Rough figures, taken from calculations and perturbed at random

Calculations on Ni(i) in the 0 charge state in bulk hexagonal BN with approximate HSE06 yield a long-range migration barrier (within the (0 0 1) plane) of 0.18 eV.

With approximate HSE06, we obtain for Si in place of one Hf atom paired with Y on the Hf site in HfO2 (space group Pca21) a binding energy (attraction positive) for Si_Hf(+1) + Y_Hf(-1) → Si_Hf–Y_Hf(0) of 0.34 eV.

With approximate HSE06, we obtain for Ga at a Si site next to a F_i interstitial in 4H-SiC a 0/-2 thermodynamic level (from VBM) of 1.27 eV.

Calculations on Y occupying one Al site immediately neighbouring substitutional Hf on the Al site in alpha-Al2O3 (space group R-3c) with approximate HSE06 (remark: some electrons of Hf_Al–Y_Al(-2) may be the host's own) yield a -1/-2 level relative to the VBM of 7.26 eV.

Calculations on the first-neighbour pair formed by an extra N atom between lattice sites and a single Y atom replacing Al in w-AlN with approximate HSE06 yield a pair binding energy at total charge 0 of 0.52 eV.

With approximate HSE06, we obtain for the first-neighbour pair formed by one La atom in place of a host Zr atom and the Sr-on-Zr substitution in monoclinic ZrO2 (space group P21/c) a defect-pair binding energy for La_Zr(-1) + Sr_Zr(-2) → La_Zr–Sr_Zr(-3) of -0.36 eV.

With approximate r2SCAN, we obtain for the -3 state of Al substituting In and migrating via a In vacancy in InP (zinc-blende) a hopping barrier for long-range diffusion (in all three dimensions) of 2.24 eV.

With approximate HSE06, we obtain for Al on In's site next to Si on In's site in bixbyite In2O3 a binding energy of the neutral pair of -0.44 eV.

Calculations on Re on the Mo site in 2H-MoS2 (space group P63/mmc) with approximate HSE06 (remark: the donor level of Re_Mo is probably too deep; at or just beyond a band edge in HSE06) yield a ε(0/-1) above the valence band maximum of 1.66 eV.

With approximate HSE06, we obtain for the first-neighbour pair formed by F substituting for O and the F-on-O substitution in wurtzite BeO (space group P63mc) a binding energy associated with F_O(+1) + F_O(+1) → F_O–F_O(+2) of -0.99 eV.

Calculations on C on As's site next to Sn on In's site in In0.5Ga0.5As, with In and Ga in alternate (001) planes (the real alloy is mostly random) with approximate HSE06 yield a binding energy (positive if they attract) (C_As(-1) + Sn_In(+1) → C_As–Sn_In(0)) of 0.61 eV.

With approximate HSE06, we obtain for Si substituting for Hf paired with an O vacancy in HfZrO4 (space group Pc) (an ordered alloy) a -1/-2 thermodynamic level (from VBM) of 4.2 eV.

Calculations on a complex of an Y atom occupying a Ti site and Y substituting for Ti in anatase TiO2 with approximate HSE06 yield a defect-pair binding energy for Y_Ti(0) + Y_Ti(0) → Y_Ti–Y_Ti(0) of 0.05 eV.

Calculations on Ga at a site normally held by Si with a single H interstitial as its nearest neighbour in silicon with approximate HSE06 yield a binding energy (Fermi level at mid-gap) of 1.33 eV.

Calculations on Fe migration by the interstitial mechanism in SiO2 (space group P3221) (α-quartz, charge +2, unpaired electrons: 4) with approximate r2SCAN yield a kinetic barrier to long-range diffusion (along [0 0 1]) of 0.12 eV.

With approximate HSE06, we obtain for the 1NN complex of the In-on-Ge substitution with the Sn_Ge substitutional defect in diamond-cubic Ge (space group Fd-3m) a neutral complex dissociation energy of -0.12 eV.